Formula	Space group	Method	Fermi-level density of states [per eV per atom]
ZnMn6P4	P-6m2	ML-r2SCAN	0.43